Estimates for ideal, clean interfaces

formula, theory, remark, work of separation W_sep [J/m^2]
film of fcc Ni (110) on orthorhombic LaAsTe (101), surrogate r2SCAN+rVV10, this method failed a lab check: work of separation, 2
film of hexagonal Zn (0001) on hexagonal HfB2 (0001), surrogate r2SCAN+rVV10, -, 3.5
film of trigonal MgCl2 (0001) on tetragonal K2UO4 (001), surrogate r2SCAN+rVV10, -, 0.2
film of cubic YbHg (111) on hexagonal PbI2 (0001), surrogate r2SCAN+rVV10, this method failed a lab check: work of separation, 0.8